Estimated by a model fitted to DFT

ML-r2SCAN+rVV10 predicts that Pm-3m TiRe(110)/P3221 SiO2(10-10) (remark: this method failed a lab check: work of separation) has a work of separation per unit area of 3.42 J m-2. ML-r2SCAN+rVV10 predicts that a Sr(111) coating on ZrSi(111) (remark: this method has passed no lab check, and failed one on pairs that react) has an interface separation energy of 1.56 J m-2. ML-r2SCAN+rVV10 predicts that Cmcm HfSi2(010)/P4/mbm YB4(001) has a work of separation per unit area of 4.47 J m-2. ML-r2SCAN+rVV10 predicts that Fm-3m NdTe(100) on Pm-3m Ti3InN(110) has a work of separation per unit area of 2.13 J m-2. ML-r2SCAN+rVV10 predicts that P63/mmc CuS(0001) on R-3 TiNb3O6(10-11) (remark: this method failed a lab check: work of separation) has a work of separation per unit area of 0.94 J m-2. ML-r2SCAN+rVV10 predicts that Fm-3m PaN(100)/P2/c ScNbO4(010) (remark: this method failed a lab check: work of separation) has a work of separation per unit area of 2.14 J m-2. ML-r2SCAN+rVV10 gives Pnma LaRhO3(100) on Pnma CaTiO3(100) a work of separation per unit area of 3.11 J m-2. ML-r2SCAN+rVV10 predicts that P4/mmm FeNi(100)/Fm-3m ZrN(100) has a work of separation per unit area of 2.53 J m-2. ML-r2SCAN+rVV10 predicts that I4/mmm Pt2Si(101)/P213 PdGa(111) has a work of separation per unit area of 3.15 J m-2. ML-r2SCAN+rVV10 predicts that Pm-3m TaIr3(100) on P63/mmc Cr2AlC(0001) has a work of separation per unit area of 5.89 J m-2. ML-r2SCAN+rVV10 predicts that Pm-3m MgAg(100)/P21/m ZrTe3(001) has a work of separation per unit area of 1.09 J m-2. ML-r2SCAN+rVV10 predicts that P63/mmc La(0001) on I-42d CuBSe2(110) (remark: this method failed a lab check: work of separation) has a work of separation per unit area of 1.71 J m-2. ML-r2SCAN+rVV10 predicts that Sn(100) on Mo2C(101) (ζ-Fe2N structure) (remark: this method has passed no lab check, and failed one on pairs that react) has an interface separation energy of 2.5 J m-2. ML-r2SCAN+rVV10 gives Fd-3m MgRh2O4(100)/Pm-3m BaSnO3(100) a work of separation per unit area of 2.21 J m-2. ML-r2SCAN+rVV10 gives P-3m1 Cs2PtC2(10-10) on Pmc21 AlGaN2(100) [wurtzite (11-20)] a work of separation per unit area of 0.61 J m-2. ML-r2SCAN+rVV10 predicts that Cmcm Zr3AlN(010)/R-3m Ba3V2O8(01-15) (remark: this method failed a lab check: work of separation) has a work of separation per unit area of 1.81 J m-2.